According to ML-r2SCAN+rVV10, 2L-NiIn2Se4 (remark: this method failed a lab check) has a W_sep of 0.290 J/m^2. According to ML-r2SCAN+rVV10, 2L-CrGeS (remark: this method failed a lab check) has a W_sep of 0.418 J/m^2. At the ML-r2SCAN+rVV10 level, 2L-Cd(OH)2 (remark: this method failed a lab check) shows a W_sep of 0.549 J/m^2. At the ML-r2SCAN+rVV10 level, bilayer TiTaS4 (remark: this method failed a lab check) shows a W_sep of 0.339 J/m^2. At the ML-r2SCAN+rVV10 level, bilayer Mn2FeSe4 (remark: this method failed a lab check) shows a W_sep of 0.440 J/m^2. According to ML-r2SCAN+rVV10, 2L-ThOCl2 (remark: this method failed a lab check) has a W_sep of 0.337 J/m^2. According to ML-r2SCAN+rVV10, 2L-ZrTiTe4 (remark: this method failed a lab check) has a W_sep of 0.343 J/m^2. According to ML-r2SCAN+rVV10, bilayer Sr3Se4 (remark: this method failed a lab check) has a W_sep of 0.311 J/m^2. At the ML-r2SCAN+rVV10 level, bilayer FeCl2 (remark: this method failed a lab check) shows a W_sep of 0.207 J/m^2. According to ML-r2SCAN+rVV10, bilayer SrAu2Se4 (remark: this method failed a lab check) has a W_sep of 0.333 J/m^2. At the ML-r2SCAN+rVV10 level, 2L-NaHf2O4(OH) (remark: this method failed a lab check) shows a W_sep of 0.580 J/m^2. According to ML-r2SCAN+rVV10, 2L-CuC3NH4I (remark: this method failed a lab check) has a W_sep of 0.224 J/m^2.